Q: What does ML-HSE06 give for CsCaIrH6 (F-43m, no. 216)?
A: The estimated direct band gap with SOC is 4.20 eV.

Q: What does ML-HSE06 give for Ag2ScInO4 (P-3m1, no. 164)?
A: The electronic dipole polarizability is 15.5 Å³ per formula unit.

Q: What does ML-r2SCAN+rVV10 give for C12H10Cl2N6S8 (P-1, no. 2)?
A: The calculated density is 1.84 g/cm3.

Task: estimate the ML-r²SCAN result for Sm2MgTiO6 (P21/c) (at 300 K).
Answer: CV/V 2.77 MJ/(m³ K)